compound  space group  theory  result
IrNiF6  P2/c  ML-hybrid DFT (HSE06)  high-frequency relative permittivity 2.82
CdZnY2O5  Cmc21  ML-DFT (r2SCAN)  r2SCAN electronic dielectric constant 4.40
KI2F12H  I4/mcm  ML-hybrid DFT (HSE06)  high-frequency relative permittivity 2.12
RhYBa3O6  R-3c  ML-hybrid DFT (HSE06)  high-frequency relative permittivity 4.31